compound & space group & case & method & isotropic surface stress f (tensile positive) [N/m] \\
\hline
SrSc$_3$Si$_3$(100) surface & Cmcm, no. 63 & - & ML-r2SCAN & 0.95 \\
CaInGeAu(001) surface & C2/c, no. 15 & - & ML-r2SCAN & 1.09 \\
Pb$_3$CrO$_6$(110) surface & Cmc2$_1$, no. 36 & - & ML-r²SCAN+U & 0.16 \\
AlTi$_4$N$_3$(0001) surface & P6$_3$/mmc, no. 194 & - & ML-r2SCAN & 1.43 \\
Mg$_2$Rh$_2$Zn$_3$(010) surface & C2/m, no. 12 & - & ML-r2SCAN & 1.30 \\
GaSi4As3S12 & P21/m & (100) surface & ML-r²SCAN+rVV10 & 0.02 \\
InSbO$_3$(301) surface & Pnma, no. 62 & - & ML-r²SCAN+rVV10 & 0.75 \\
CaYScTe4 & P2/m & (111) surface & ML-r²SCAN+rVV10 & 0.55 \\
Li3SbO4 & P2/c & (10-1) surface & ML-r2SCAN & 1.34 \\
Ca3GaO & Pm-3m & (111) surface & ML-r²SCAN+rVV10 & -0.24 \\
Na$_6$Y$_2$Ru$_3$O$_{11}$(110) surface & Cmc2$_1$, no. 36 & - & ML-r2SCAN & 0.44 \\
Zn$_2$VO(GeO$_4$)$_2$(310) surface & I4cm, no. 108 & - & ML-r²SCAN+U & 0.40 \\
LaTiAsO$_2$(130) surface & Cmcm, no. 63 & - & ML-r2SCAN & 1.31 \\
Ag$_2$PdCr$_2$S$_6$(113) surface & C2/m, no. 12 & - & ML-r2SCAN & 0.25 \\
Cs & Im-3m & (110) surface & ML-r2SCAN & 0.02 \\
P$_2$Se$_3$(201) surface & Pnma, no. 62 & - & ML-r²SCAN+rVV10 & 0.17 \\
CaMg$_2$Ag$_3$(001) surface & P4/mmm, no. 123 & - & ML-r2SCAN & 0.46 \\
YRh$_2$B$_2$C(112) surface & I4/mmm, no. 139 & - & ML-r2SCAN & 1.79 \\
CrFe$_2$(10$\bar{1}$1) surface & P6$_3$/mmc, no. 194 & - & ML-r2SCAN & 1.26 \\
HgCd3S4 & Pmn21 & (010) surface & ML-r2SCAN & 0.06 \\
DySBr(001) surface & P2$_1$/c, no. 14 & - & ML-r²SCAN+rVV10 & 0.41 \\
MgHgZn$_2$S$_4$(001) surface & I$\bar{4}$2m, no. 121 & - & ML-r2SCAN & -0.35 \\
Ca$_3$Sb$_4$(130) surface & Fdd2, no. 43 & - & ML-r²SCAN+rVV10 & 0.68 \\
N$_{14}$H$_{10}$Li$_2$O$_6$(10$\bar{2}$) surface & P2$_1$/c, no. 14 & - & ML-r²SCAN+rVV10 & 0.18 \\